# Predictions of a model fitted to DFT for possibly hypothetical materials

- Al₄MgY₅ (P4/mmm, no. 123): ML-r2SCAN shear modulus 35.1 GPa
- Zn2InAlS5 (P3m1): ML-r²SCAN+rVV10 shear modulus 27.0 GPa
- NiNb₂SeS₄ (Cmcm, no. 63): ML-r2SCAN shear modulus 28.2 GPa
- Co₂YSi (Pnma, no. 62): ML-r2SCAN shear modulus 59 GPa
- ordered Na₀.₇₅Li₀.₂₅Sr₂SbSe (C2, no. 5): ML-r²SCAN+rVV10 shear modulus 24.4 GPa
- Fe₂Zn₂O₅ (R3m, no. 160): ML-r2SCAN shear modulus 55 GPa
- Ag₄Mg₃Sc₂ (P3̄m1, no. 164): ML-PBEsol shear modulus 25.2 GPa
- Ta2AlC2 (C2/m): ML-r2SCAN shear modulus 133 GPa
- MgCuSiZn (F4̄3m, no. 216): ML-r2SCAN shear modulus 26.0 GPa
- CoGa₃In₄Zn₂ (I4/mmm, no. 139): ML-r2SCAN shear modulus 19.9 GPa
- CaCN₂ (I4̄2d, no. 122): ML-r2SCAN shear modulus 14.8 GPa
- Ba2Al3MoSe8 (R-3m): ML-r2SCAN shear modulus 16.0 GPa
- PdNi₂Al₈ (C2/m, no. 12): ML-r2SCAN shear modulus 67 GPa
- double perovskite RuNiY₂O₆: ML-r²SCAN+U shear modulus 72 GPa
- PdCd4 (I4/m): ML-r²SCAN+rVV10 shear modulus 27.4 GPa
- PtBe4Ga (R-3m): ML-r2SCAN shear modulus 96 GPa